Estimated by a model fitted to DFT

{"formula": "LaNi2 (111) (Fd-3m)/MgBr2 (0001) (P-3m1) interface", "xc": "ML-estimated r2SCAN+rVV10", "remark": "this method failed a lab check: work of separation", "work per unit area to separate the interface into two free surfaces [J m-2]": 0.4}